{"formula": "ScHfTa", "sg": "I4mm, tetragonal", "xc": "ML-r2SCAN", "universal anisotropy": 0.54}
{"formula": "Pt4Ni16Zn3Ta2Y2", "sg": "R32, rhombohedral", "xc": "ML-r2SCAN", "universal anisotropy": 0.249}
{"formula": "InAuCuRh", "sg": "Pmmm, orthorhombic", "xc": "ML-r2SCAN", "universal anisotropy": 0.61}
{"formula": "Co2CaC2", "sg": "Fddd, orthorhombic", "xc": "ML-r2SCAN", "universal anisotropy": 0.75}
{"formula": "YTeF", "sg": "P-6m2, hexagonal", "xc": "ML-r²SCAN+rVV10", "universal anisotropy": 0.218}
{"formula": "Zr5Ge6Sb2MoIr8", "sg": "Cm, monoclinic", "xc": "ML-r2SCAN", "universal anisotropy": 0.151}
{"formula": "NRuAsO", "sg": "P4/nmm, tetragonal", "xc": "ML-r2SCAN", "universal anisotropy": 5.5}
{"formula": "Ir4BiSb3", "sg": "Pmm2", "xc": "ML-r2SCAN", "universal anisotropy": 0.79}
{"formula": "Y2SrBaB2O8", "sg": "I4mm, tetragonal", "xc": "ML-r²SCAN+U", "universal anisotropy": 0.274}
{"formula": "Ba2Yb4Sc9As3", "sg": "Fmm2", "xc": "ML-r²SCAN+rVV10", "universal anisotropy": 0.49}
{"formula": "TiBaS3", "sg": "Pnma, orthorhombic", "xc": "ML-r2SCAN", "universal anisotropy": 0.61}
{"formula": "Tb5Tl3SiNi5Sb2", "sg": "I-43m, cubic", "xc": "ML-r2SCAN", "universal anisotropy": 0.068}